Predictions of a model fitted to DFT for materials that may not exist:

We ran ML-r²SCAN on AgIrZn4 (C2/m) and found that its reflectance at 650 nm is 61.4 %. We ran ML-r²SCAN on Nb2PdSn2 (C2/m) and found that its ρ × λ (worst axis) is 37.8 ×10⁻¹⁶ Ω m².